Surrogate-model predictions

rhombohedral perovskite-type LaAlO₃ (11−20)–Ba (110) interface / ML-r2SCAN+rVV10 (remark: this method failed a lab check: a work of adhesion's change between two substrates) / work of separation 0.9 J/m²
film of C2/m TiO (20-1) on P6/mmm YGa₂ (0001) / ML-r2SCAN+rVV10 / work of separation 2 J/m²
film of Im-3m V (100) on P-3m1 Ba₅Ta₄O₁₅ (0001) / ML-r2SCAN+rVV10 (remark: this method failed a lab check: work of separation) / work of separation 1.4 J/m²
film of Fm-3m Pt (110) on Pnma Ru₂Si (010) / ML-r2SCAN+rVV10 / work of separation 4.2 J/m²
film of I4/mcm Mo₂B (001) on P6₃/mmc Ru (0001) / ML-r2SCAN+rVV10 / work of separation 5.6 J/m²
film of P6₃22 Ni₃N (11-21) on P4/mmm TaRu (111) / ML-r2SCAN+rVV10 / work of separation 4.6 J/m²
film of P6₃/mmc PtSb (10-11) on R-3m KPrTe₂ (0001) / ML-r2SCAN+rVV10 (remark: this method failed a lab check: work of separation) / work of separation 0.5 J/m²
film of P4/mmm PdHg (111) on F-43m TaRuSb (110) / ML-r2SCAN+rVV10 (remark: this method failed a lab check: work of separation) / work of separation 2.7 J/m²
Pm-3m HoHg(110) on Fd-3m Si(110) / ML-r2SCAN+rVV10 (remark: this method failed a lab check: work of separation) / work of separation 2.7 J/m²
P21/m Zn3Mo2O9(001) on C2/c LuNbO4(010) / ML-r2SCAN+rVV10 / work of separation 1.3 J/m²
film of F-43m AlP (110) on I-42d ZnSnP₂ (110) / ML-r2SCAN+rVV10 / work of separation 2.1 J/m²
film of Pm-3m TbMg (110) on Pnma Sb₂S₃ (101) / ML-r2SCAN+rVV10 (remark: this method failed a lab check: work of separation) / work of separation 2.3 J/m²
film of Fm-3m LaSb (100) on Fm-3m SrS (100) / ML-r2SCAN+rVV10 (remark: this method failed a lab check: work of separation) / work of separation 0.4 J/m²
P4/mbm Mo3B2(100) on Pm-3m MgAu(111) / ML-r2SCAN+rVV10 / work of separation 2.7 J/m²
film of I4/mmm Na₄OI₂ (001) on Aea2 Si₂CN₄ (100) / ML-r2SCAN+rVV10 / work of separation 0.4 J/m²
film of P6₃/mmc Ru (0001) on P6₃mc BeO (0001)B / ML-r2SCAN+rVV10 (remark: this method failed a lab check: work of separation) / work of separation 1.7 J/m²
Fm-3m Ir(111) on R-3m NaN3(01-12) / ML-r2SCAN+rVV10 (remark: this method failed a lab check: work of separation) / work of separation 0.7 J/m²
film of Fddd TiSi₂ (010) on Pnma BaBr₂ (001) / ML-r2SCAN+rVV10 (remark: this method failed a lab check: work of separation) / work of separation 0.8 J/m²
film of Fd-3m TiW (110) [bcc (110)] on Pnnm Pd₂B (110) / ML-r2SCAN+rVV10 / work of separation 3.7 J/m²
film of Pm-3m ScRh₃ (111) on Pnma SnSe (100) / ML-r2SCAN+rVV10 (remark: this method failed a lab check: work of separation) / work of separation 1.9 J/m²
film of P6₃/mmc Ti₂GaC (0001) on P6₃/mmc Tm (10-10) / ML-r2SCAN+rVV10 / work of separation 3.2 J/m²
film of R-3m CuRhO₂ (01-12) on Imma Zn₂SnO₄ (001) [spinel (100)] / ML-r2SCAN+rVV10 / work of separation 2.4 J/m²
I4/m Hf5Te4(100) on Fd-3m La2Zr2O7(110) / ML-r2SCAN+rVV10 (remark: this method failed a lab check: work of separation) / work of separation 1.2 J/m²
Ti-terminated 211 MAX-type Ti₂GaC (0001)–AgMg (110) interface / ML-r2SCAN+rVV10 (remark: this method has passed no lab check, and failed one on pairs that react) / work of separation 3.1 J/m²
film of P6₃mc BeO (10-10) on Pnma Sr₂Si (001) / ML-r2SCAN+rVV10 / work of separation 0.9 J/m²
film of P6/mmm HfB₂ (0001) on P6₃mc GaN (0001)A / ML-r2SCAN+rVV10 (remark: this method failed a lab check: work of separation) / work of separation 5 J/m²
P-6m2 LiPd(10-11) on Fm-3m Al(111) / ML-r2SCAN+rVV10 / work of separation 2.9 J/m²
film of Fm-3m Al (100) on I-4 ZnIn₂Se₄ (001) / ML-r2SCAN+rVV10 (remark: this method failed a lab check: work of separation) / work of separation 1 J/m²
film of Pm-3m TiIr₃ (100) on Pnnm InS (100) / ML-r2SCAN+rVV10 (remark: this method failed a lab check: work of separation) / work of separation 2.9 J/m²
film of P6₃/mmc TlInS₂ (0001) on P4₂/mnm ZnF₂ (100) / ML-r2SCAN+rVV10 / work of separation 0.3 J/m²
film of P6/mmm ThNi₂ (10-10) on Fm-3m Cs₂ZrCl₆ (110) / ML-r2SCAN+rVV10 (remark: this method failed a lab check: work of separation) / work of separation 0.5 J/m²
film of Fd-3m LaRh₂ (100) on P6₃mc Ru₇B₃ (0001) / ML-r2SCAN+rVV10 / work of separation 3.7 J/m²